Estimated by a model fitted to DFT

surrogate r2SCAN+rVV10 predicts that monoclinic In₆S₇(100) on tetragonal AlGaAs₂(100) [zincblende (110)] has an ideal work of separation of 1.08 J m⁻².
surrogate r2SCAN+rVV10 gives I-42m Cu2ZnGeS4(110) on P3121 Te(10-10) an ideal work of separation of 0.37 J m⁻².
surrogate r2SCAN+rVV10 predicts that C2/c Nb2O5(100) on P63/mmc WS2(0001) has an ideal work of separation of 0.38 J m⁻².
surrogate r2SCAN+rVV10 predicts that CsCl-type TbZn(110) on tetragonal LiOH(001) (remark: this method failed a lab check: work of separation) has an ideal work of separation of 0.86 J m⁻².
surrogate r2SCAN+rVV10 gives hexagonal NbN(10-10) on trigonal BaSb₂O₆(11-20) (remark: this method failed a lab check: work of separation) an ideal work of separation of 1.8 J m⁻².
surrogate r2SCAN+rVV10 gives an Y(0001) coating on ZrO₂(210) (polar orthorhombic hafnia type) (remark: this method failed a lab check: a work of adhesion's change between two substrates) an ideal work of separation of 2.29 J m⁻².
surrogate r2SCAN+rVV10 predicts that Pnma BiCuS2(001) on Pnma GeS(100) has an ideal work of separation of 0.37 J m⁻².
surrogate r2SCAN+rVV10 gives tetragonal Cu₂ZnSnSe₄(001) on tetragonal BaTiO₃(100) an ideal work of separation of 1.07 J m⁻².
surrogate r2SCAN+rVV10 gives an Al(001) coating on scheelite-structured CaWO₄(001) (remark: this method failed a lab check: a work of adhesion's change between two substrates) an ideal work of separation of 0.55 J m⁻².
surrogate r2SCAN+rVV10 gives β-Mo₂N(001) on cubic YPt₃(100) an ideal work of separation of 4.14 J m⁻².
surrogate r2SCAN+rVV10 predicts that CsCl-type TbZn(110) on body-centered tetragonal In(110) has an ideal work of separation of 1.77 J m⁻².
surrogate r2SCAN+rVV10 gives cubic LaH₂(110) on hexagonal K₃P(10-10) (remark: this method failed a lab check: work of separation) an ideal work of separation of 0.55 J m⁻².
surrogate r2SCAN+rVV10 predicts that tetragonal Zr₂Si(001) on β′-NbRu(101) has an ideal work of separation of 4.1 J m⁻².
surrogate r2SCAN+rVV10 gives cubic MgAu(111) on antifluorite Ir₂P(111) an ideal work of separation of 2.52 J m⁻².
surrogate r2SCAN+rVV10 gives fcc Th(100) on rhombohedral Cs₂O(10-14) (remark: this method failed a lab check: work of separation) an ideal work of separation of 1.41 J m⁻².
surrogate r2SCAN+rVV10 gives cubic Rb₂PtCl₆(110) on cubic Si(110) an ideal work of separation of 0.76 J m⁻².
surrogate r2SCAN+rVV10 gives orthorhombic ZrGeTe₄(010) on hexagonal ZnO(10-10) an ideal work of separation of 0.31 J m⁻².
surrogate r2SCAN+rVV10 predicts that orthorhombic ScSi(001) on orthorhombic FeB(001) has an ideal work of separation of 2.77 J m⁻².
surrogate r2SCAN+rVV10 gives rock-salt HoAs(100) on cubic ZnGa₂O₄(110) (remark: this method failed a lab check: work of separation) an ideal work of separation of 1.46 J m⁻².
surrogate r2SCAN+rVV10 gives hexagonal LaSeF(0001) on α-ThSiO₄(100) an ideal work of separation of 1.03 J m⁻².
surrogate r2SCAN+rVV10 predicts that I41/amd Mo2N(100) on Im-3m W(110) has an ideal work of separation of 4.47 J m⁻².
surrogate r2SCAN+rVV10 predicts that P6/mmm TaB2(0001) on Fm-3m NaF(100) (remark: this method failed a lab check: work of separation) has an ideal work of separation of 0.39 J m⁻².
surrogate r2SCAN+rVV10 gives B2 TiTc(110) on hexagonal Ti₂GaC(10-10) an ideal work of separation of 3.19 J m⁻².
surrogate r2SCAN+rVV10 gives a Cu₃Au(111) coating on rock salt-structured HfN(110) (remark: this method has passed no lab check, and failed one on pairs that react) an ideal work of separation of 3.07 J m⁻².
surrogate r2SCAN+rVV10 predicts that rock-salt LaBi(100) on cubic CaSe(100) (remark: this method failed a lab check: work of separation) has an ideal work of separation of 0.4 J m⁻².
surrogate r2SCAN+rVV10 gives Heusler Co₂MnSn(110) on cubic LaMg₂(111) an ideal work of separation of 2.54 J m⁻².
surrogate r2SCAN+rVV10 predicts that α2-Ti₃Al(0001) on rhombohedral YOF(0001) (remark: this method failed a lab check: work of separation) has an ideal work of separation of 0.85 J m⁻².
surrogate r2SCAN+rVV10 gives orthorhombic Fe₃C(110) on tetragonal Pr₂O₂Te(101) (remark: this method failed a lab check: work of separation) an ideal work of separation of 1.43 J m⁻².
surrogate r2SCAN+rVV10 gives rhombohedral As(0001) on anti-Ruddlesden-Popper Ca₄P₂O(001) (remark: this method failed a lab check: work of separation) an ideal work of separation of 0.53 J m⁻².
surrogate r2SCAN+rVV10 gives R-3m MgB9N(0001) on Amm2 BaTiO3(010) an ideal work of separation of 1.29 J m⁻².
surrogate r2SCAN+rVV10 predicts that TiN(001) on Li2CO3(001) (zabuyelite structure) (remark: this method failed a lab check: a work of adhesion's change between two substrates) has an ideal work of separation of 0.54 J m⁻².
surrogate r2SCAN+rVV10 gives cubic YIr₂(111) on monoclinic Sc₂Si₂O₇(110) (remark: this method failed a lab check: work of separation) an ideal work of separation of 1.6 J m⁻².